{"compound": "tetragonal Zr2Ti4CSe2", "space_group": "P4/nbm, tetragonal", "method": "ML-r²SCAN", "N(EF) with SOC [per eV per atom]": 0.621}